# Values estimated by a neural network for materials that may not exist

[ML-DFT (r2SCAN)] BaO5Zn4 (0 0 1) surface [C2/m]: mean of the two principal surface stresses (tension positive) = 0.4 N/m